an ML model of a learned potential gives non-crystalline La2O3-SiO2-TiO2 (27.4 mol% La2O3 and 22.9 mol% TiO2, balance SiO2) a density of 4.54 g/cm³.